Surrogate-model predictions

At the estimated r²SCAN+rVV10 level, cubic TbMg (100) with a cubic ScPt3 (100) overlayer shows a work of separation W_sep of 4.6 J m⁻². At the estimated r²SCAN+rVV10 level, cubic Si (110) with a hexagonal Mo2GaC (0001) overlayer (remark: this method failed a lab check: work of separation) shows a work of separation W_sep of 4.25 J m⁻².